These calculated values have been blurred a little, so none is exact.

If approximate hybrid DFT (HSE06) is used for the In₀.₂₅Ga₀.₇₅As/GaAs(001) heterostructure with an interfacial As atom replaced by N (1.56×10¹⁴ cm⁻²), the resulting interface segregation energy with respect to a bulk-like site in In₀.₂₅Ga₀.₇₅As is 0.04 eV.
If approximate DFT (r2SCAN) is used for Te in place of As or P at the interface of In0.5Ga0.5P on GaAs(001) (0.78×10¹⁴ per cm²), the resulting interface segregation energy with respect to a bulk-like site in GaAs is about -0.08 eV.
The value we adopt for the approximate DFT (r2SCAN) interface segregation energy with respect to a bulk-like site in Si₀.₂₅Ge₀.₇₅ of magnesium replacing germanium or silicon at the interface between the Ge layer and the Si₀.₂₅Ge₀.₇₅(001) substrate (0.79×10¹⁴ cm⁻²) (remark: the alloy is an ordered stand-in) is about -0.24 eV.
Turning to the Si₀.₅Ge₀.₅/Si(111) heterojunction with Te on an interfacial Ge or Si site (0.65×10¹⁴ cm⁻²) (remark: the alloy is an ordered stand-in), the approximate DFT (r2SCAN) interface segregation energy with respect to a bulk-like site in Si₀.₅Ge₀.₅ amounts to about -0.1 eV.
With exchange and correlation described by approximate DFT (r2SCAN), the interface segregation energy with respect to a bulk-like site in In₀.₅Al₀.₅As for substitutional Zn on the Al, Ga or In site at the In₀.₅Al₀.₅As/In₀.₅Ga₀.₅As(001) heterointerface (0.72×10¹⁴ cm⁻²) is about -0.15 eV.
For the Si₀.₅Ge₀.₅/Si(111) heterojunction with C on an interfacial Ge or Si site (0.65×10¹⁴ cm⁻²) (remark: the alloy is an ordered stand-in), we find the approximate DFT (r2SCAN) segregation energy relative to bulk silicon to be about -0.08 eV.
Here the segregation energy relative to bulk silicon for the Si₀.₇₅Ge₀.₂₅/Si(110) heterojunction with C on an interfacial Ge or Si site (0.6×10¹⁴ cm⁻²) (remark: the alloy is an ordered stand-in) is given by approximate DFT (r2SCAN) as -0.05 eV.
The approximate DFT (r2SCAN) interface segregation energy with respect to a bulk-like site in In₀.₂₅Ga₀.₇₅As for substitutional Fe on the Ga or In site at the In₀.₂₅Ga₀.₇₅As/GaAs(001) heterointerface (1.56×10¹⁴ cm⁻²) is about 0.01 eV.
Q: What is the approximate DFT (r2SCAN) interface segregation energy with respect to a bulk-like site in In₀.₅Ga₀.₅P for substitutional Sb on the As or P site at the In₀.₅Ga₀.₅P/GaAs(001) heterointerface (0.78×10¹⁴ cm⁻²)? A: -0.06 eV.
Applied to Na as an interstitial at the interface of GaAs on Ge(110) (1.46×10¹⁴ per cm²), approximate DFT (r2SCAN) gives the segregation energy relative to bulk germanium as about -0.15 eV.
The approximate DFT (r2SCAN) functional places the segregation energy relative to bulk silicon for Br in an interfacial interstitial site of the Si₀.₇₅Ge₀.₂₅/Si(001) heterostructure (0.84×10¹⁴ cm⁻²) (remark: the alloy is an ordered stand-in) at about 0.0 eV.
Applied to substitutional Cd on the Al, Ga or In site at the In₀.₅Al₀.₅As/In₀.₅Ga₀.₅As(001) heterointerface (1.44×10¹⁴ cm⁻²), approximate DFT (r2SCAN) gives the interface segregation energy with respect to a bulk-like site in In₀.₅Ga₀.₅As as 0.0 eV.
Density functional theory with approximate DFT (r2SCAN) puts the interface segregation energy with respect to a bulk-like site in Si₀.₅Ge₀.₅ for the Si₀.₅Ge₀.₅/Si(111) heterojunction with As on an interfacial Ge or Si site (0.65×10¹⁴ cm⁻²) (remark: the alloy is an ordered stand-in) at about 0.04 eV.
When As in place of Ge or Si at the interface of Ge on Si0.25Ge0.75(001) (0.79×10¹⁴ per cm²) (remark: the alloy is an ordered stand-in) is treated with approximate DFT (r2SCAN), the interface segregation energy with respect to a bulk-like site in Si₀.₂₅Ge₀.₇₅ is about -0.04 eV.
Evaluating the segregation energy relative to bulk germanium for Li as an interstitial at the interface of Ge on Si0.25Ge0.75(001) (0.79×10¹⁴ per cm²) (remark: the alloy is an ordered stand-in) with approximate DFT (r2SCAN) gives about -0.04 eV.
In the approximate hybrid DFT (HSE06) description of substitutional In on the Al or Ga site at the Al₀.₂₅Ga₀.₇₅N/GaN(0001) heterointerface (2.85×10¹⁴ cm⁻²), the interface segregation energy with respect to a bulk-like site in GaN is about -0.01 eV.
When the Si₀.₅Ge₀.₅/Si(001) heterojunction with C on an interfacial Ge or Si site (0.84×10¹⁴ cm⁻²) (remark: the alloy is an ordered stand-in) is treated with approximate DFT (r2SCAN), the segregation energy relative to bulk silicon is about -0.1 eV.
Approximate DFT (r2SCAN) | O as an interstitial at the interface of Si0.5Ge0.5 on Si(110) (1.19×10¹⁴ per cm²) (remark: the alloy is an ordered stand-in) | interface segregation energy with respect to a bulk-like site in Si₀.₅Ge₀.₅ | about 0.0 eV
